Machine-learning estimates for known or invented materials:

Y₂Mn₉Si₂₅Ge₃(112̄) (C2/c, No. 15) by an ML model of the study of adsorption in HSE06 (starting from r2SCAN's structures) -> adsorption energy of C by HSE06 2.53 eV
Y₄SiNi₇(101̄2) (P6₃/mmc, No. 194) by ML-RPBE -> adsorption energy of S by RPBE -2.94 eV
Hf₂GaOs(110) (Fm3̄m, No. 225) by an ML model of the study of adsorption in HSE06+D4 (starting from r2SCAN's structures) -> adsorption energy of H by HSE06+D4 -1.12 eV
LaPd(130) (Cmcm, No. 63) by ML-r2SCAN -> adsorption energy of H by r2SCAN -0.63 eV